Note: every value here is a machine-learned estimate of the named method's result; none was calculated or measured. Some random noise has been added.

Modelling the nearest-neighbour configuration of P substituting for Ge and a single Be atom replacing Ge in SiGe, ordered as zinc blende (the real alloy is random) with estimated HSE06, one finds that the complex binding energy (sum of the two neutral formation energies minus that of the neutral pair) is 1.5 eV.
Evaluating the pair stabilization energy (energy saved by combining two neutral defects into a neutral complex) for a single Ba atom replacing Si with the Na_Si substitutional defect as its nearest neighbour in SiGe with estimated HSE06 gives 1.63 eV.
Our estimated HSE06 estimate of the neutral complex binding energy for the 1NN complex of the Ag_Si substitutional defect with a single Sn atom replacing Si in silicon is 0.17 eV.
Our estimated HSE06 estimate of the association energy (energy released on pairing, with all species neutral) for a defect pair in germanium with one Pt atom in an interstitial position next to a single Ru interstitial is 1.4 eV.
Within estimated HSE06, the incremental interstitial binding energy for the Nb interstitial trapped by the dopant-decorated vacancy Ge4V in Si (Fd-3m) (remark: all defects neutral) comes to about 2.7 eV.
Our estimated HSE06 estimate of the neutral-interstitial binding energy for the defect in germanium made by adding interstitial Fe to the dopant-decorated vacancy In3V is about 1.80 eV.
Estimated HSE06 puts the defect-pair binding energy for a single Si vacancy in the first coordination shell of a single Bi atom replacing Si in SiGe (remark: all defects neutral) at about 2.2 eV.
Applied to a cluster of one Te and three In substituted next to a vacancy in Ge (remark: all defects neutral), estimated HSE06 gives the cumulative binding energy as about 5.8 eV.
Result for a pair of adjacent defects in SiGe (F-43m) comprising La occupying one Si site and Ga at a site normally held by Si, estimated HSE06 level, association energy (energy released on pairing, with all species neutral): about 0.7 eV.
The entry for substitutional Re on the Ge site immediately neighbouring interstitial S in germanium records the estimated HSE06 binding energy (energy released when two neutral defects form a neutral pair) as about 1.6 eV.
The estimated HSE06 data give the defect-pair binding energy for a single Sc interstitial as a nearest neighbour of H on the Si sublattice in silicon (remark: all defects neutral) as 3.7 eV.
In this work, the binding energy (neutral pair relative to its separate neutral parts, positive if bound) for a single Mo interstitial and an interstitial Au atom in adjacent positions in the germanium lattice at the estimated HSE06 level is 1.2 eV.
For reference, the estimated HSE06 neutral binding energy (referenced to the two isolated neutral defects, positive if pairing is favoured) for SiGe containing Re occupying one Ge site and Ru occupying one Ge site as nearest neighbours is 0.0 eV.
The estimated HSE06 value of the neutral-pair binding energy for a complex of one Re atom in place of a host Ge atom and a single Be atom replacing Ge at nearest-neighbour separation in Ge is about 0.26 eV.
For the defect binding energy (pair and separate parts all uncharged, positive means bound) of the 1NN complex of a single As atom replacing Ge with an extra W atom between lattice sites in SiGe, estimated HSE06 yields about 0.9 eV.
Within estimated HSE06, the pair binding energy (neutral charge states, negative if unbound) for the Ga_Ge substitutional defect and substitutional Ni on neighbouring sites in germanium comes to 0.4 eV.
